Neural-network predictions for possibly hypothetical materials (not calculations):

With an ML model of the study of a defect (r²SCAN+rVV10, against HSE06's band edges), we obtain for Se incorporated on the I sublattice in trigonal AcH₂I in P3̄m1 (remark: further charges may be stable) a mid-gap defect formation energy in the most favourable chemical-potential limit of 2.7 eV.
With ML-r²SCAN+U, we obtain for rhombohedral F₇FeLi₂Ni in R3̄m an estimated E_gap of 3.0 eV.
Calculations on the (100) surface plane of monoclinic O₂PbZn in P2₁/c with ML-DFT (r2SCAN) yield an E_vac − E_VBM of 5.2 eV.
Calculations on a Hg vacancy defect in triclinic Hg₂PdSe₆Y₂ in P1̄ with ML-hybrid DFT (HSE06) (remark: further charges may be stable) yield a (-/0) thermodynamic transition level above the valence band edge of 0.5 eV.
Calculations on a neutral Ni vacancy defect in tetragonal GeNi₉Sn₂ in P4/mmm (Ni-rich growth conditions) with ML-DFT (r2SCAN) yield a defect formation enthalpy ΔHf of 0.8 eV.
With ML-r²SCAN+rVV10, we obtain for the (001) surface plane of orthorhombic Ag₂C₂HfHgO₉Si in Fmm2 (from the bulk band edges) an E_vac − E_VBM of 6.2 eV.
Calculations on a native Mg interstitial in triclinic MgMoO₄·H₂O in P1̄ with ML-r²SCAN with HSE06 band edges (remark: further charges may be stable) yield a (0/+) thermodynamic transition level above the valence band edge of 4.8 eV.
Calculations on orthorhombic CrO₄Pd in Cmcm with ML-DFT (r2SCAN) yield a static dielectric constant of 10.
With ML-DFT (r2SCAN), we obtain for orthorhombic CsO₈PrSe₂ in Pnna a bulk elastic modulus of 32 GPa.
Calculations on trigonal AmKNaNbO₅ in P3̄ with ML-DFT (r2SCAN) (remark: without LO-TO splitting) yield a maximum zone-center phonon frequency (no LO-TO splitting) of 762 cm-1.
With ML-r²SCAN+rVV10 with HSE06 band edges, we obtain for Pnma LaAsTe(001) on P2/c GdTaO4(001) (remark: 4f levels left out) a VBM of LaAsTe relative to GdTaO₄ of 4.5 eV.
With ML-r²SCAN+rVV10, we obtain for germanium-antimony-selenium glass (20 at.% Ge, 56 at.% Sb and 24 at.% Se) (remark: a learned potential made the glass) an E_form of 0.0 eV/atom.
With ML-r²SCAN+rVV10, we obtain for monolayer phosphorene on Sc(10-10) an ideal work of separation (unrelaxed) of 5.6 J/m^2.
Calculations on largely disordered Zr₃Co/HfO₂ with ML-DFT (r2SCAN) (remark: a learned potential made the glass) yield a work of separation W_sep without relaxation of 3.9 J/m^2.
Calculations on dilute-limit Bi incorporation in Ag with ML-DFT (r2SCAN) yield a solution enthalpy referenced to the pure solute element of 0.6 eV.
With ML-DFT (r2SCAN), we obtain for dilute-limit Pd incorporation in hexagonal Ru in P6₃/mmc a solution enthalpy referenced to the pure solute element of 0.7 eV.
Calculations on rhombohedral AsTcTe₆ in R3̄ with ML-DFT (r2SCAN) yield an ωp of 3.1 eV.
Calculations on tetragonal H₄InTh₂ in I4/mcm with ML-hybrid DFT (HSE06) yield an estimated E_gap of 0.0 eV.
Calculations on S migration by the interstitial mechanism in ZnIn2S4 in I-4 (path: the easiest) with ML-HSE06 on a learned potential's paths yield an activation barrier for hopping of 0.8 eV.
With ML-hybrid DFT (HSE06), we obtain for K incorporated on the Ba sublattice in tetragonal Ba₂OTe in P4/nmm (remark: further charges may be stable) a (-/0) thermodynamic transition level above the valence band edge of 0.2 eV.
With ML-RPBE, we obtain for the (010) surface plane of orthorhombic Co₁₀Ge₇Ni₂ in Pmm2 a DFT-RPBE adsorption energy E_ads of O of 0.3 eV.
With ML-DFT (r2SCAN), we obtain for orthorhombic Ho₃K₃Mo₆O₂₇Sc₂ in Pbcn an average linear thermal expansivity at room temperature of 11 10⁻⁶/K.
Calculations on the (100) surface plane of tetragonal LaP₂Pd₂ in P4/nmm with ML-DFT (r2SCAN) yield a γ_surf of 1.0 J/m^2.
With ML-r²SCAN+rVV10, we obtain for tetragonal ordered In₁.₂Ga₀.₈Te₅ in P4/m an estimated E_gap of 1.0 eV.